Estimates from a network trained on simulations for possibly hypothetical materials

- zinc metastannate (#148), F incorporated on the O sublattice: ML-r2SCAN with HSE06 band edges (remark: further charges may be stable) (1+/0) CTL above the VBM 3.34 eV
- Zr3In2BiSb2 (#162): ML-DFT (r2SCAN) compression modulus 77 GPa
- Sc3Os2Cd (#164): ML-DFT (r2SCAN) modulus of rigidity (G) 59 GPa
- GaAsP (62.5% P)/SiGe (15.625% Ge) heterostructure on a (001) GaAs substrate: ML-HSE06 with spin–orbit coupling (remark: this method failed a lab check) conduction band offset ΔEc (positive if lower in GaAs0.375P0.625) -0.69 eV
- RaMnSi2Pt3 (#166), (10-14) slab: ML-DFT (r2SCAN) adsorption energy E_ads of H at the r2SCAN level -0.41 eV
- Ra4B2ON4 (#64), (010) slab, from the bulk band edges: ML-DFT (r2SCAN) ionisation energy 2.70 eV
- CaZn3GaSb5 (#47): ML-hybrid DFT (HSE06) predicted Eg 0.06 eV
- La2SrO (#129): ML-hybrid DFT (HSE06) predicted Eg 0.00 eV
- SiGe (28.125% Ge)/SiSn (12.5% Sn) heterostructure on a (001) Si substrate: ML-HSE06 with spin–orbit coupling (remark: this method failed a lab check) valence band offset ΔEv (positive if lower in Si0.875Sn0.125) -0.21 eV
- Ta2O4(CO3) (#10), (10-4) slab, from the bulk band edges: ML-hybrid DFT (HSE06) ionisation energy 9.26 eV
- ML tin monoxide supported on platinum ditelluride: ML-r2SCAN+rVV10 with HSE06 band edges (remark: this method failed a lab check) Schottky barrier to the conduction band 2.05 eV
- Sr3MgNb2O9 (P-3m1), Sr migration by the interstitial mechanism, charge: 2, path: the easiest: ML-HSE06 on a learned potential's paths diffusion energy barrier 0.74 eV
- glassy CoMoGa (atomic ratio Co:Mo:Ga = 58:31:11): ML-DFT (r2SCAN) (remark: a learned potential made the glass; the modulus is about 15% above a fully relaxed glass's) Young's modulus of elasticity 161 GPa
- Sc2V2Ni3Sb8 (#47): ML-r2SCAN+rVV10 formation energy -0.41 eV per atom
- Ti3Ni8SnO16 (#2): ML-r2SCAN+U, with HSE06's ε∞ εs 14.3
- Ca2La18Hf4NbO42 (P31m): ML-hybrid DFT (HSE06) predicted Eg 0.51 eV